Formula & Symmetry & Case & Theory & Remark & Result \\
\hline
Sc6IrPd5 & Cmmm, #65 & (110) surface plane & ML-DFT (r2SCAN) & - & work function 3.38 eV \\
Sb6O5F8 & P1, #1 & - & ML-r²SCAN+rVV10 & - & effective mass of a hole (m*_h) 5.4 m0 \\
In0.875Ga0.125As/AlP on GaAs(001) & - & - & ML-HSE06 with spin–orbit coupling & this method failed a lab check & hole barrier from In0.875Ga0.125As into AlP 1.18 eV \\
amorphous WO3-Sc2O3-Al2O3 (molar ratio 88.9:6.7:4.4) & - & - & ML-r²SCAN with HSE06's shift & a learned potential made the glass; this method failed a lab check & estimated Tauc band gap 4.15 eV \\